According to ML-HSE06+SOC, the In0.25Al0.5Ga0.25N/In0.1875Al0.5Ga0.3125N heterojunction on GaN(0001) (remark: this method failed a lab check) has a valence band offset of In0.25Al0.5Ga0.25N with respect to In0.1875Al0.5Ga0.3125N of 0.1 eV.